# ML estimates for known or invented materials

When (Hf₀.₅₈Si₀.₃₇Ti₀.₀₅)O₂ glass is calculated with ML-DFT-r2SCAN (remark: a learned potential made the glass), the static dielectric constant is 11.6.
When Cu on Ta's site in BaTaF7 (Pa-3) is calculated with ML-DD-RSH-CAM (remark: further charges may be stable), the E(-/0) - E_VBM is 4.32 eV.
When Ba₂S₂SnTe₂ (P2₁/m, #11) is calculated with ML-DFT-HSE06, the optical dielectric constant is 5.89.
We ran ML-r2SCAN+rVV10 on PdSi(011) (MnP structure) covered by Ru(0001) (remark: this method failed a lab check) and found that its interfacial work of separation is 3.82 J/m2.
When the Co₂Si(101)/ferroelectric orthorhombic HfO₂(110) contact is calculated with ML-r2SCAN+rVV10 with HSE06 band edges (remark: this method failed a lab check), the E_c − E_F at the interface is 2.38 eV.
We ran ML-DFT-r2SCAN on the largely disordered Ni₃Zr–a-SiO₂ interface (remark: a learned potential made the glass) and found that its unrelaxed work of separation is 2.42 J/m2.
We ran ML-DFT-r2SCAN on the (110) surface of Ti2Rh6Si (Fm-3m) and found that its work function is 4.40 eV.
When amorphous Co61B18W21 is calculated with ML-DFT-r2SCAN (remark: a learned potential made the glass), the gravimetric density is 11.72 g/cm3.
We ran ML-DFT-r2SCAN on a (010)-oriented surface of BiDySc₂ (Cmcm, #63) and found that its work function is 2.86 eV.
When Gd6Sc2As3S9I4 (C2/m) is calculated with ML-r2SCAN+rVV10, the hole effective mass m_h* is 2.61 m_e.
When Co₆Ge₂MgSi₄ (P6/mmm, #191) is calculated with ML-DFT-PBEsol, the enthalpy of formation is -0.47 eV/atom.
We ran ML-DFT-r2SCAN on MgTe₃V₂ (R-3m, #166) and found that its bulk elastic modulus is 58 GPa.